Estimated by a model fitted to DFT

cubic SrS (100)/cubic MgSe2 (100) was studied in surrogate r2SCAN+rVV10, where its work of separation equals 0.38 J/m2. Within surrogate r2SCAN+rVV10, L12 ThRh3 (100)/tetragonal Cu2CdGeSe4 (001) (remark: this method failed a lab check: work of separation) is found to have a work of separation of 2.91 J/m2. Cu3Au (111)/ZrC (001) was studied in surrogate r2SCAN+rVV10 (remark: this method has passed no lab check, and failed one on pairs that react), where its work of separation equals 2.18 J/m2. Within surrogate r2SCAN+rVV10, cubic SrS (100)/monoclinic Zn2V2O7 (110) is found to have a work of separation of 0.72 J/m2. face-centered cubic Au (100)/cubic SrCl2 (110) was studied in surrogate r2SCAN+rVV10 (remark: this method failed a lab check: work of separation), where its work of separation equals 0.53 J/m2. Within surrogate r2SCAN+rVV10, Na (110)/CaCO3 (10−14) (remark: this method failed a lab check: a work of adhesion's change between two substrates) is found to have a work of separation of 0.44 J/m2. Pm-3m HoHg(110) on R-3m Ba3As2O8(0001) was studied in surrogate r2SCAN+rVV10 (remark: this method failed a lab check: work of separation), where its work of separation equals 1.03 J/m2. Co2Si-type Ni2Ge (100)/cubic SrMg (100) was studied in surrogate r2SCAN+rVV10, where its work of separation equals 2.21 J/m2. rhombohedral Ti2O3 (01-12)/orthorhombic CaAg (001) was studied in surrogate r2SCAN+rVV10, where its work of separation equals 1.13 J/m2. Within surrogate r2SCAN+rVV10, Pm-3m HoTl(111) on P-1 CaGe2O5(010) (remark: this method failed a lab check: work of separation) is found to have a work of separation of 2.27 J/m2. Cmc21 Mg2PN3(100) on I-42m Cu2CdSiTe4(110) was studied in surrogate r2SCAN+rVV10, where its work of separation equals 0.66 J/m2. rhombohedral LiPb (01-12)/Nowotny–Juza LiZnP (110) was studied in surrogate r2SCAN+rVV10 (remark: this method failed a lab check: work of separation), where its work of separation equals 0.68 J/m2.